Compound & Space group & Functional & Hole effective mass along c [m0] \\
\hline
Ba3 Co3 O8 Zn1 & P1̄ & ML-r2SCAN & 5 \\
O3 S2 Tb4 Te1 & Cmm2 & ML-r2SCAN & 2.1 \\
LiMg(CO₃)(OH) & Pc & ML-r2SCAN & 7 \\
Mg4 S16 Sm1 Tb7 & C2/c & ML-r2SCAN & 0.7 \\
Cd1 In1 Li1 P3 Rb3 & Cc & ML-r²SCAN+rVV10 & 1.8 \\
F2 N1 Na5 & Pmna & ML-r²SCAN+rVV10 & 9 \\
Ca1 O5 Sr1 Tl2 & C2 & ML-r²SCAN+U & 1.4 \\
Bi2 Ca1 O6 Po1 & R3 & ML-r2SCAN & 5 \\
Ca2 Ga1 Nb1 O6 & I4/m & ML-r2SCAN & 1.7 \\
Ba2 P4 Si1 Ti1 & I4̄ & ML-r2SCAN & 0.5 \\
Ba1 In1 Na1 O4 Zn1 & I4̄ & ML-r²SCAN+U & 1.8 \\
CdPCl2 & P3m1 & ML-r²SCAN+rVV10 & 3 \\